Output of a DFT surrogate for real and hypothetical materials (not first-principles results):

- Si₃Zr₅ (P6₃/mcm, hexagonal): ML-DFT-r2SCAN electron-phonon resistivity at 300 K 40.1 μΩ·cm
- BiGa₂Mg₁₈Sb₁₆ (P4/mmm, tetragonal): ML-DFT-PBEsol electron-phonon resistivity at 300 K 48 μΩ·cm
- DyGe₃Ni (Cmmm, orthorhombic): ML-DFT-r2SCAN electron-phonon resistivity at 300 K 29.2 μΩ·cm
- AlScZn₂ (Fm3̄m, cubic): ML-DFT-r2SCAN electron-phonon resistivity at 300 K 11.0 μΩ·cm
- TmZn₂ (P6/mmm, hexagonal): ML-DFT-r2SCAN electron-phonon resistivity at 300 K 21.9 μΩ·cm
- Ho8Si3Sn2P3 (P-6m2): ML-DFT-r2SCAN electron-phonon resistivity at 300 K 39.6 μΩ·cm
- LaRh (Pm3̄m, cubic): ML-DFT-r2SCAN electron-phonon resistivity at 300 K 18.5 μΩ·cm
- B₂HfZr₂ (P4/mbm, tetragonal): ML-DFT-r2SCAN electron-phonon resistivity at 300 K 39.7 μΩ·cm
- CInLa₂Ru (P4/mmm, tetragonal): ML-DFT-r2SCAN electron-phonon resistivity at 300 K 33.2 μΩ·cm
- HfMoN₂ (P6̄m2, hexagonal): ML-DFT-r2SCAN electron-phonon resistivity at 300 K 37.4 μΩ·cm
- Ir₅NiSc₁₀Si (F4̄3m, cubic): ML-DFT-r2SCAN electron-phonon resistivity at 300 K 169 μΩ·cm
- TaInAl2 (R3): ML-PBEsol + spin-orbit coupling electron-phonon resistivity at 300 K 42.0 μΩ·cm